Calculated results with some random noise added

Formula & System & Functional & Remark & Result \\
\hline
diamond cubic Si & Al_Si-S_Si pair & approximate HSE06 & - & neutral-state association energy 1.92 eV \\
crystalline InGaZnO4, with Ga and Zn ordered in rows & W on In's site next to a vacancy of In & approximate HSE06 & - & binding energy of the complex formed via W_In(+2) + v_In(-3) → W_In–v_In(-1) 2.85 eV \\
low quartz (SiO2) & C on O's site next to interstitial Li & approximate HSE06 & C_O–Li_i(+1) is lower with its parts further apart & binding energy (positive if they attract) (C_O(0) + Li_i(+1) → C_O–Li_i(+1)) 0.08 eV \\
4H-SiC & Al_Si-Al_Si complex & approximate HSE06 & - & complex binding energy for total charge -1 0.19 eV \\